KAlTe2 in Fdd2, (111) surface, from the bulk band edges
functional: ML-HSE06
IP: 5.20 eV

RbI in Pm-3m, (211) surface, from the bulk band edges
functional: ML-r²SCAN+rVV10
IP: 5.44 eV

LaCo3O6 in C2/m, (31-3) surface, from the bulk band edges
functional: ML-r²SCAN+U
IP: 5.74 eV

tetragonal AgAlCd2Te4 in I-42m, (001) surface, from the bulk band edges
functional: ML-HSE06
IP: 5.51 eV

triclinic K4O4Po in P-1, (1-10) surface, from the bulk band edges
functional: ML-r²SCAN
IP: 3.21 eV

orthorhombic CuF6Sr2 in Immm, (001) surface, from the bulk band edges
functional: ML-HSE06
IP: 8.94 eV

orthorhombic AgScSe4Zr in Imma, (121) surface, from the bulk band edges
functional: ML-r²SCAN+rVV10
IP: 5.49 eV

monoclinic CuGaMgSe3 in Cc, (010) surface, from the bulk band edges
functional: ML-r²SCAN
IP: 5.08 eV

orthorhombic Cu2S3Si in Cmc2_1, (530) surface, from the bulk band edges
functional: ML-r²SCAN+rVV10
IP: 5.31 eV

CuAu-type silver indium disulfide, (001) surface, from the bulk band edges
functional: ML-HSE06
IP: 5.85 eV

monoclinic AgNO4Sr in P2_1/m, (001) surface, from the bulk band edges
functional: ML-HSE06
IP: 7.21 eV

hexagonal magnesium monosulfide in P6_3mc, (10-10) surface, from the bulk band edges
functional: ML-r²SCAN
IP: 6.85 eV

orthorhombic Ge3O8Pt in Immm, (011) surface, from the bulk band edges
functional: ML-HSE06
IP: 8.70 eV

tetragonal Cs2F6Pd in I4/mmm, (213) surface, from the bulk band edges
functional: ML-r²SCAN
IP: 7.93 eV

orthorhombic calcium metastannate, (100) surface, from the bulk band edges
functional: ML-HSE06
IP: 7.93 eV

orthorhombic NNaSTh in Pnma, (011) surface, from the bulk band edges
functional: ML-HSE06
IP: 4.41 eV